To the reader: each result here is what a machine-learned model estimates the named functional would give, not a calculation or measurement. Some random noise has been added.

The binding energy (positive if they attract) (between neutral defects) obtained with ML-HSE06 hybrid DFT for a pair made of manganese on the silicon site and tungsten in an interstitial position in zinc-blende SiGe (F-43m, an ordered alloy) is 2.19 eV.
In the ML-r2SCAN meta-GGA description of nitrogen occupying one Si site where a-TiO<sub>2</sub> meets Si(001) (remark: an idealized interface; a learned potential made the glass), the energy of segregation (dopant at the optimal interface site minus dopant in the semiconductor) is about -1.47 eV.
Within the ML-HSE06 hybrid DFT approximation, the complex binding energy (neutral pair from neutral constituents, positive means attraction) for Bi on Si's site next to W on Si's site in zinc-blende SiGe (F-43m, an ordered alloy) takes the value 1.2 eV.
At the ML-HSE06 hybrid DFT level, the binding energy of the complex (neutral pair from neutral constituents, isolated defects minus complex) for silicon substituting for oxygen adjacent to the sodium interstitial (Si_O–Na_i) in monoclinic Ga2O3 is 1.1 eV.
Checked the ML-r2SCAN meta-GGA work of separation after relaxation for Ni(001)/Mg-terminated KMgF<sub>3</sub>(001) with an amount of titanium equivalent to 0.38 ML between film and substrate (remark: not checked against measurements) and got about 1.2 J m⁻².
Within the ML-HSE06 hybrid DFT approximation, the binding energy (positive if they attract) (between neutral defects) for the complex formed by a substitutional molybdenum dopant and chlorine in an interstitial position in α-germanium takes the value 1.0 eV.
ML-HSE06 hybrid DFT | a Bi–Cl defect pair (Bi_Sn–Cl_i) in rutile tin dioxide (P42/mnm) | binding energy for neutral pair from neutral constituents (positive if bound) | about 2.0 eV
[ML-HSE06 hybrid DFT] The incremental interstitial binding energy for a cluster of four Zn substituted next to a vacancy in diamond-cubic Ge with interstitial platinum attached (remark: all defects neutral) is 2.5 eV.
The dopant segregation energy (best interface site relative to the semiconductor interior, negative if the interface is preferred) obtained with ML-r2SCAN meta-GGA for one tantalum atom in an interstitial position at the Ti<sub>2</sub>Cu<sub>3</sub>/Ge(001) interface (remark: an idealized interface) is -3.7 eV.
Next is a Fe–H defect pair (Fe_i–H_i) in m-hafnium dioxide, where ML-HSE06 hybrid DFT puts the binding energy E_b for neutral pair from neutral constituents (> 0 is attractive) at 1.3 eV.
